Estimates, from a fitted model

Table. ML-estimated bulk modulus K [gigapascals].
Cl3NaZn | 18
Cu0.94Tl0.06AsS | 59
Ti2AlC0.6N0.4 | 150
Dy2Se3 | 71
AlTa3 | 200
Te0.94O0.06 | 21
Ga2NbScSi2 | 120
Mg5O13Ru3Si | 160
Hg0.78Cd0.22Se | 53
Cr3NiO | 170
CoS13W6 | 77
B2CeN2 | 160
Re0.98Ta0.02O2 | 280
Ca1.32Mg0.987Fe0.01Mn0.002C2O5.681 | 90
Cr6O28Te6Zn7 | 74
AsBe3InLaP3 | 77